Estimates, from a fitted model

# ML-estimated band gap [eV]; ML-estimated formation enthalpy [eV/atom]; ML-estimated polycrystalline bulk modulus [GPa]; ML-estimated melting point [kelvins]; ML-estimated average atomic volume [Å³]
MgHg3.96Zn0.04Te5 | 0.29, -0.32, 40.1, 938, 33.3
LiTlInSbSe4 | 1.37, -0.61, 26.5, 887, 26.4
Fe0.07Ni0.93O | 3.69, -1.3, 193, 1985, 9.20
RbBaBr3 | 6.26, -2.4, 17.2, 992, 39.1
Hf0.15Zr0.85O2 | 5.18, -3.8, 180, 2628, 11.47
AlAg3TeS2 | 1.78, -0.48, 44.8, 1052, 22.8
K2Ir0.03W0.97O4 | 3.27, -2.3, 30.4, 1106, 18.19
BaHf(BS3)2 | 2.59, -1.3, 38.2, 1370, 21.4
GaSe0.47Te0.53 | 1.64, -0.68, 33.1, 1109, 27.0
Nd4S7 | 2.38, -2.2, 83, 1956, 22.5
ErSn0.2Sb0.8Pd0.96 | 0.23, -1.1, 100, 1755, 22.3
Rb3Ag4B7O14 | 3.32, -2.1, 44.1, 1025, 14.18
Ag0.3Cu1.7S4SnZn | 1.48, -0.58, 68, 1236, 20.4
Cd(HS)2 | 3.64, -0.39, 18.7, 694, 18.09
SnO0.25Se0.75 | 0.90, -0.64, 32.6, 972, 25.2
FeSn(BO3)2 | 2.75, -2.2, 161, 1526, 9.77